Machine-learning estimates, not calculations

## ZrSiO4 (I41/amd, #141), La substitutional on Zr complexed with a Hf substitutional on Zr
estimated HSE06 hybrid DFT results
binding energy (positive = bound) for Hf_Zr^{0} + La_Zr^{0} → (Hf_Zr–La_Zr)^{0}: 0.08 eV

## 4H-SiC, Cr interstitial complexed with interstitial C
ML-HSE06 hybrid DFT results
remark: shallow levels aren't counted
(2+/+) defect level above the top of the valence band: 0.93 eV

## polar orthorhombic HfO2, B_i migration, triply negative
estimated r2SCAN meta-GGA results
migration barrier: 1.31 eV

## GaAs, H interstitial complexed with a Lu substitutional on Ga
ML-HSE06 hybrid DFT results
binding energy (positive = bound) for Lu_Ga^{0} + H_i^{+} → (Lu_Ga–H_i)^{+}: 0.29 eV

## β-Ga2O3 (C2/m, #12), interstitial O complexed with a C substitutional on O
ML-estimated HSE06 hybrid DFT results
remark: shallow levels aren't counted
(0/2-) defect level above the top of the valence band: 3.79 eV

## wurtzite AlN (P63mc), Cl on N's site next to Cl on N's site
ML-HSE06 hybrid DFT results
binding energy (positive = bound) for neutral pair from neutral constituents: 0.49 eV

## GeO2 (P42/mnm), P migration by the interstitial mechanism, rutile, charge -1
estimated HSE06 hybrid DFT results
migration barrier: 1.53 eV

## hexagonal La2O3, C substitutional on La complexed with a Be substitutional on La
estimated HSE06 hybrid DFT results
remark: shallow levels aren't counted
(4+/3+) defect level above the top of the valence band: 0.34 eV

## wurtzite GaN (P63mc), Sn on Ga's site next to interstitial Cl
ML-estimated HSE06 hybrid DFT results
binding energy (positive = bound) for Sn_Ga^{+} + Cl_i^{+} → (Sn_Ga–Cl_i)^{2+}: -0.61 eV

## α-Al2O3 (R-3c), Ca on Al's site next to F on O's site
ML-estimated HSE06 hybrid DFT results
binding energy (positive = bound) for Ca_Al^{-} + F_O^{+} → (Ca_Al–F_O)^{0}: 0.96 eV

## bixbyite In2O3 (Ia-3, #206), H interstitial complexed with a Br substitutional on O
ML-HSE06 hybrid DFT results
remark: shallow levels aren't counted
(4+/2+) defect level above the top of the valence band: 0.07 eV

## rutile SnO2 (P42/mnm), Si on Sn's site next to Si on Sn's site
ML-predicted HSE06 hybrid DFT results
binding energy (positive = bound) for EF at the VBM: 0.52 eV

## rhombohedral LiTaO3, W_i migration, doubly positive
ML-r2SCAN meta-GGA results
migration barrier: 2.03 eV

## wurtzite BeO (P63mc), Hf on Be's site next to interstitial F
surrogate HSE06 hybrid DFT results
binding energy (positive = bound) for Hf_Be^{-} + F_i^{-} → (Hf_Be–F_i)^{2-}: 1.7 eV

## monoclinic ZrO2, Y substitutional on Zr complexed with a Sn substitutional on Zr
estimated HSE06 hybrid DFT results
binding energy (positive = bound) for EF at the CBM: -0.27 eV

## β-Si3N4, O interstitial complexed with a Be substitutional on Si
ML-HSE06 hybrid DFT results
remark: shallow levels aren't counted
(+/0) defect level above the top of the valence band: 0.21 eV